Surrogate-model predictions for possibly hypothetical materials:

Calculations on Ba2 Mn3 Nb25 Se40 (space group P1) with ML-r2SCAN yield a shear modulus of 40 GPa.

Calculations on Hf1 P2 S8 (space group P-4n2) with ML-r2SCAN+rVV10 yield a shear modulus of 8 GPa.